Machine-learning estimates, not calculations

{"formula": "Im-3 IrAs3(110)/I-42m Cu2HgSiTe4(110) stack", "xc": "ML-predicted r2SCAN+rVV10", "work of separation W_sep [J/m2]": 1.8}
{"formula": "Fm-3m TbAs(100) on P42/ncm AuI(001)", "xc": "ML-predicted r2SCAN+rVV10", "remark": "this method failed a lab check: work of separation", "work of separation W_sep [J/m2]": 0.44}
{"formula": "Pm-3m RbCaF3(110)/F-43m CdTe(110) stack", "xc": "ML-predicted r2SCAN+rVV10", "work of separation W_sep [J/m2]": 0.63}
{"formula": "R-3m PdCoO2(01-12)/Fm-3m RbCl(100) stack", "xc": "ML-predicted r2SCAN+rVV10", "remark": "this method failed a lab check: work of separation", "work of separation W_sep [J/m2]": 0.46}
{"formula": "P6_3/mmc Er(10-11)/P6/mmm HfB2(0001) stack", "xc": "ML-predicted r2SCAN+rVV10", "work of separation W_sep [J/m2]": 4.72}
{"formula": "P-6m2 MoP(0001)/P-3m1 Li2CeP2(0001) stack", "xc": "ML-predicted r2SCAN+rVV10", "remark": "this method failed a lab check: work of separation", "work of separation W_sep [J/m2]": 2.5}
{"formula": "Pm-3n Nb3Au(100)/Pna2_1 ZnSiN2(010) stack", "xc": "ML-predicted r2SCAN+rVV10", "remark": "this method failed a lab check: work of separation", "work of separation W_sep [J/m2]": 3.37}
{"formula": "Fd-3m YNi2(111)/Fm-3m ThN(100) stack", "xc": "ML-predicted r2SCAN+rVV10", "work of separation W_sep [J/m2]": 2.26}
{"formula": "P63/mmc V2GaC(0001) on P6/mmm ThIr5(10-10)", "xc": "ML-predicted r2SCAN+rVV10", "work of separation W_sep [J/m2]": 5.62}
{"formula": "Fm-3m Pt(111)/C2/c BiO2(11-1) stack", "xc": "ML-predicted r2SCAN+rVV10", "remark": "this method failed a lab check: work of separation", "work of separation W_sep [J/m2]": 1.45}
{"formula": "R32 Ni3Se2(11-20)/Pm-3m TmMg(110) stack", "xc": "ML-predicted r2SCAN+rVV10", "work of separation W_sep [J/m2]": 3.34}
{"formula": "Im-3m Cs(100) on P4/nmm TaMoN(001)", "xc": "ML-predicted r2SCAN+rVV10", "work of separation W_sep [J/m2]": 0.61}